Properties predicted by machine learning for materials that may not exist:

ML-r2SCAN predicts that NbPt12Cr3 (P4/mmm) has a mean imaginary part of the interband dielectric function from 800 to 2500 nm of 48.5.
ML-r²SCAN+U gives InGaCr2N6 (R3) a first-order pressure coefficient of the electronic gap of 7 meV/GPa.
ML-r²SCAN+rVV10 shifted to the HSE06 gap gives Ag(TiO3)2 (P2_1/c) a refractive-index anisotropy at 589 nm of 0.99.
ML-r²SCAN+U predicts that Ni2Dy2O7 (I4_1/amd) has a Young's modulus E of 289 GPa.